# A fitted model's guesses for materials that may not exist (not simulated directly)

| crystal | space group | case | functional | remark | result |
|---|---|---|---|---|---|
| Sc9In3S2O24 | P1 | at 300 K | ML-r2SCAN | - | isotopically pure lattice thermal conductivity 3.4 W/m·K |
| CaZrO3 | No. 148 | interchange of one Ca atom and one Zr atom, charge: 0 | ML-r2SCAN | - | E_f (close antisite pair) 1.67 eV |
| Co2In2O7 | I41/amd | (100) surface, from the bulk band edges | ML-r2SCAN+U | - | valence band maximum below the vacuum level 6.81 eV |
| amorphous Hf35.8La4O25.3N34.9 | - | - | ML-r2SCAN+rVV10 | a learned potential made the glass | formation energy per atom -2.55 eV atom⁻¹ |